Neural-network predictions for materials that may not exist (not calculations).

ML-r²SCAN run on As₂Al₃ [R3̄m] finished: absorptive part of the interband relative permittivity at 3 eV = 17.1
ML-r²SCAN run on RaAu₂S₄O₁₆ [C2/m] finished: vibrational contribution to the free energy at 100 K = 88.5 meV/atom
ML-r²SCAN run on SnSr₂ [Pnma] finished: vt = 1.96 km/s
ML-r²SCAN run on TbSeO₃Cl [Pnma] finished: birefringence = 0.103
ML-r²SCAN run on CuSi₆Ag₅Mo₁₈Ru₁₅ [C2/m] finished: largest atom-resolved magnetic moment = 0.327 Bohr magnetons
ML-r2SCAN+rVV10 with HSE06 band edges run on GaAlAs₂ [P4̄m2], Nd_{Ga} defect, at the chemical potential limit most favorable to the defect (remark: further charges may be stable) finished: formation energy in the 0 charge state with the Fermi level at the valence band maximum = 2.47 eV
ML-HSE06 run on Ga₃InO₃P₂ [P6₃/mmc] finished: estimated smallest valence-to-conduction band separation at the same k-point = 2.20 eV
ML-r²SCAN run on W₉Sn₆Ga₂Nb₁₂Hf₃ [R32] finished: volume = 18.3 Å³ per atom